Learned estimates of DFT results (not simulated directly)

| crystal | space group | system | theory | remark | result |
|---|---|---|---|---|---|
| non-crystalline Si0.7Mg0.3O1.366N0.222 | - | - | ML-r2SCAN | a learned potential made the glass | estimated gap with tail states 3.70 eV |
| Ac3SbTe6 | R3m | - | ML-r2SCAN+rVV10 | without LO-TO splitting | top optical phonon 141 cm⁻¹ |
| Ni2Cd3Ge | #227 | - | ML-r2SCAN | - | bulk modulus 109 GPa |
| TiTaSn2 | #62 | (2 0 3) surface | ML-r2SCAN+rVV10 | - | surface energy 1.39 J/m² |